Estimates for ideal, clean interfaces

- P6<sub>2</sub>22 NbSi<sub>2</sub>(10-10) on I4<sub>1</sub>/amd YVO<sub>4</sub>(110): estimated r2SCAN+rVV10 (remark: this method failed a lab check: work of separation) work of separation 1.47 J/m²
- Cmcm NiB(010) on Fd-3m Ge(111): estimated r2SCAN+rVV10 (remark: this method failed a lab check: work of separation) work of separation 1.98 J/m²
- Ccce AuSn<sub>4</sub>(110) on Pm-3m HfRu(110): estimated r2SCAN+rVV10 work of separation 2.59 J/m²
- R-3m AgInO<sub>2</sub>(11-20) on C2/m ZnV<sub>2</sub>O<sub>6</sub>(201): estimated r2SCAN+rVV10 work of separation 0.96 J/m²
- Fm-3m TiN(100) on Pnma PdGe(111): estimated r2SCAN+rVV10 work of separation 1.5 J/m²
- P6<sub>3</sub>/mmc Be(0001) on Fm-3m LaBi(100): estimated r2SCAN+rVV10 work of separation 1.41 J/m²
- C2/m Ta<sub>2</sub>Te<sub>3</sub>(20-1) on Pm-3m Cu<sub>3</sub>Au(100): estimated r2SCAN+rVV10 work of separation 1.31 J/m²
- Fd-3m LaPt<sub>2</sub>(110) on Pm-3m NiAl(110): estimated r2SCAN+rVV10 work of separation 3.03 J/m²
- Re(0001) on Ta2B(101) (CuAl2 structure): estimated r2SCAN+rVV10 (remark: this method has passed no lab check, and failed one on pairs that react) work of separation 5.08 J/m²
- R-3m CuAlO<sub>2</sub>(01-12) on P4/nmm ThOS(001): estimated r2SCAN+rVV10 work of separation 0.52 J/m²
- P6/mmm ScB<sub>2</sub>(0001) on C2/m AlWO<sub>4</sub>(20-1): estimated r2SCAN+rVV10 (remark: this method failed a lab check: work of separation) work of separation 3.38 J/m²
- I4<sub>1</sub>md NbP(101) on I4/mmm MoSi<sub>2</sub>(001): estimated r2SCAN+rVV10 work of separation 3 J/m²
- Fm-3m Ni(111) on P6<sub>3</sub>/mmc Hf<sub>3</sub>Al<sub>3</sub>C<sub>5</sub>(0001): estimated r2SCAN+rVV10 work of separation 3.98 J/m²
- P6<sub>3</sub>/mmc Be(0001) on R-3m NaInS<sub>2</sub>(10-11): estimated r2SCAN+rVV10 (remark: this method failed a lab check: work of separation) work of separation 0.5 J/m²
- P2<sub>1</sub>3 RuSi(110) on Pm-3m LaAlO<sub>3</sub>(110): estimated r2SCAN+rVV10 work of separation 1.53 J/m²
- Cmmm Nb<sub>5</sub>B<sub>6</sub>(010) on I4<sub>1</sub>/a CaWO<sub>4</sub>(001): estimated r2SCAN+rVV10 (remark: this method failed a lab check: work of separation) work of separation 1.85 J/m²